Values estimated by a neural network for real and hypothetical materials (not simulated directly)

## FeK8Sb7S16 in C2, #5
ML-r²SCAN results
shear modulus G: 8.1 GPa

## K2Na2CdP2 in R-3m
ML-r²SCAN results
shear modulus G: 10.0 GPa

## Ni2YLaGe2 in P-3m1, #164
ML-r²SCAN results
shear modulus G: 41.9 GPa

## Cu17P8 in C2, #5
ML-r²SCAN results
shear modulus G: 40.4 GPa